TaHgK2Cl6 (space group R3) was studied in ML-r2SCAN+rVV10, where its electron effective mass equals 4.8 m_e.
Within ML-r2SCAN+rVV10, PaRbH2Cl8 (space group P-1) is found to have an electron effective mass of 37 m_e.
PuBa2KO6 (space group Fm-3m) was studied in ML-r2SCAN, where its electron effective mass equals 25.5 m_e.
LuO2H2Br (space group P2_1/m) was studied in ML-r2SCAN+rVV10, where its electron effective mass equals 0.97 m_e.
Within ML-r2SCAN, SnNb4O12 (space group I41/acd) is found to have an electron effective mass of 1.03 m_e.
Si12H24N3O12Sm (space group R3) was studied in ML-r2SCAN+rVV10, where its electron effective mass equals 1.83 m_e.
PdMgCl6 (space group C2/c) was studied in ML-r2SCAN+rVV10, where its electron effective mass equals 3.7 m_e.
C30H34Ge2S2 (space group P1) was studied in ML-r2SCAN+rVV10, where its electron effective mass equals 4.4 m_e.